# Machine-learning estimates for real and hypothetical materials

We ran ML-r2SCAN+rVV10 on W₅Si₃(110)/Ag₄SiO₄(101) (remark: this method failed a lab check) and found that its interfacial work of separation is 3.14 J/m^2.